Estimated by a model fitted to DFT

When Pnma PdGe(101) on I222 Ag2BaSnSe4(010) is calculated with ML-predicted r2SCAN+rVV10 (remark: this method failed a lab check: work of separation), the work of separation is 0.9 J/m². When tetragonal Dy$_2$O$_2$Te(103) on zinc-blende ZnTe(110) is calculated with ML-predicted r2SCAN+rVV10, the work of separation is 0.5 J/m². When P63/mmc Ti3SiC2(0001) on P6/mmm LaGa2(10-11) is calculated with ML-predicted r2SCAN+rVV10, the work of separation is 2.9 J/m². When RuAl(110) on top of Mo$_2$B(101) (CuAl2 type) is calculated with ML-predicted r2SCAN+rVV10 (remark: this method has passed no lab check, and failed one on pairs that react), the work of separation is 4.6 J/m².